Machine-learned estimates follow: all values approximate what the named method would give, and none is a calculation or measurement. Some random noise has been added.

Q: What is the ML-predicted r2SCAN dopant segregation energy (best interface site relative to the semiconductor interior, negative if the interface is preferred) for the V3Sn (relaxed from COD 1540204)/Si(111) interface with substitutional Te (remark: an idealized interface)? A: -1.4 eV.
Next is an interstitial B atom adjacent to Cr at an interstitial site in ZnSe (F-43m), where ML-predicted HSE06 puts the pairing energy (isolated neutral defects minus neutral pair, positive if bound) at about 3.7 eV.
For Mo at a site normally held by In with the Te-on-P substitution as its nearest neighbour in InP (F-43m), the ML-predicted HSE06 binding energy (drop in energy from two distant neutral defects to one neutral pair) is 0.3 eV.
Based on ML-predicted r2SCAN+rVV10, the relaxed adhesion energy (work per area to split the interface, minimized over which surface keeps the impurity) for the Ni(001)-on-rock salt-type LiF(110) interface carrying O at 5.2 atoms per nm² (remark: this method failed a lab check: a work of adhesion's change between two substrates) is estimated at about 0.8 J/m².
The table lists the ML-predicted HSE06 binding energy (separated minus paired, all defects neutral) for the Ag interstitial as a nearest neighbour of a single Cl interstitial in zinc-blende GaAs as about 0.60 eV.
Turning to Zn on the In sublattice as a nearest neighbour of substitutional Al on the In site in In2O3 (Ia-3), the ML-predicted HSE06 pair binding strength (energy by which the neutral pair lies below its separate neutral constituents) amounts to about -0.03 eV.
Within the ML-predicted r2SCAN+rVV10 approximation, the separation energy per unit area (after relaxation, impurity kept on the side that minimizes the energy) for the Sb(0001)/Ti-ended 211 MAX-type Ti2SnC(0001) interface after the addition of F impurities at 5.8e14 cm⁻² (remark: this method has passed no lab check, and failed one on pairs that react) takes the value 1.0 J/m2.
Going by ML-predicted HSE06, the pair stabilization energy (energy saved by combining two neutral defects into a neutral complex) for interstitial Sc immediately neighbouring a single Be atom replacing Si in silicon should be about 2.6 eV.
Modelling a pair of adjacent defects in CdTe (F-43m) comprising interstitial N and the W interstitial with ML-predicted HSE06, one finds that the pair dissociation energy (energy needed to split the neutral pair into isolated neutral defects) is about 4.7 eV.
The value we adopt for the ML-predicted HSE06 pair binding energy (energy of the isolated neutral defects minus that of the neutral pair) of Br substituting for Te directly beside an interstitial Ni atom in ZnTe is 0.3 eV.
The ML-predicted HSE06 result for the defect-pair binding energy (all species neutral, positive for attraction) of a defect pair in SiGe with substitutional Ag on the Ge site next to Au substituting for Si is 0.3 eV.
With ML-predicted HSE06, the total cluster binding energy for the vacancy-dopant cluster C3BeV in Ge (Fd-3m) (remark: all defects neutral) is 1.30 eV.
This section concerns the nearest-neighbour pair of interstitial Au and the Ta_i defect in Si (Fd-3m) (remark: all defects neutral), whose pair binding energy in ML-predicted HSE06 is 1.0 eV.
At the ML-predicted r2SCAN level, the relaxed separation energy per unit area for a film of Nb(110) on MgF2(101) (rutile structure) with 1 ML of Cl at the interface (remark: not checked against measurements) is 0.2 J/m2.
This section concerns the As_Zn substitutional defect as a nearest neighbour of substitutional As on the S site in ZnS, whose complex binding energy (sum of the two neutral formation energies minus that of the neutral pair) in ML-predicted HSE06 is 3.68 eV.
